formula & space group & case & functional & result \\
\hline
ScMoN2 (scandium molybdenum nitride) & #194 & (0001) face & ML-r2SCAN & surface energy σ 2.74 J/m² \\
Al5In2 & Ibam & In and Al on each other's sites, charge: 0 & ML-r2SCAN & swap energy ΔE_swap for two nearby atoms 0.13 eV \\